* Fe2SiThN [P4/mmm]: ML-HSE06 estimated energy band gap 0.00 eV
* CaAl2O4 (calcium monoaluminate) [Cm]: ML-r²SCAN low-frequency dielectric constant 11.2
* SiTiN2 [Fmmm], (117) slab: ML-r²SCAN hydrogen adsorption energy calculated with the r²SCAN functional -0.64 eV
* InAsS4 [I222]: ML-r2SCAN+rVV10 conduction-band effective mass 1.00 m_e